ML estimates for known or invented materials (not first-principles results):

YCo4Pd2 intermetallic (P4_2/mnm, #136) by ML-r2SCAN meta-GGA -> density 8.82 g/cm³
zirconium niobium gallium germanide ZrNbGaGe3 (Amm2, #38) by ML-DFT (PBEsol) -> density 7.76 g/cm³